{"compound": "Zn dissolved in Al at 500 K", "method": "ML-r2SCAN", "free energy of segregation to grain boundaries [eV]": -0.16}
{"compound": "Se dissolved in Rh at 700 K", "method": "ML-r2SCAN", "free energy of segregation to grain boundaries [eV]": -1.09}
{"compound": "Rh dissolved in Cu at 550 K", "method": "ML-r2SCAN", "free energy of segregation to grain boundaries [eV]": -0.13}
{"compound": "Hf dissolved in Ta at 550 K", "method": "ML-r2SCAN", "free energy of segregation to grain boundaries [eV]": -0.45}
{"compound": "Hg dissolved in Ni at 500 K", "method": "ML-r2SCAN", "free energy of segregation to grain boundaries [eV]": -0.81}
{"compound": "Pb dissolved in Ag at 600 K", "method": "ML-r2SCAN", "free energy of segregation to grain boundaries [eV]": -0.30}
{"compound": "Cr dissolved in Ni at 700 K", "method": "ML-r2SCAN", "free energy of segregation to grain boundaries [eV]": -0.18}
{"compound": "O dissolved in Ti at 900 K", "method": "ML-r2SCAN", "free energy of segregation to grain boundaries [eV]": -0.07}
{"compound": "Mn dissolved in Ag at 600 K", "method": "ML-r2SCAN", "free energy of segregation to grain boundaries [eV]": -0.01}
{"compound": "Mn in Ag at 750 K", "method": "ML-r2SCAN", "free energy of segregation to grain boundaries [eV]": -0.01}
{"compound": "Au dissolved in Cu at 850 K", "method": "ML-r2SCAN", "free energy of segregation to grain boundaries [eV]": -0.32}
{"compound": "In dissolved in Co at 600 K", "method": "ML-r2SCAN", "free energy of segregation to grain boundaries [eV]": -0.68}